Estimates from a network trained on simulations for possibly hypothetical materials

When a neutral missing O atom (VO) in NaInO2 (No. 194) (O-rich) is calculated with ML-DFT-r2SCAN, the energy of formation is 4.70 eV.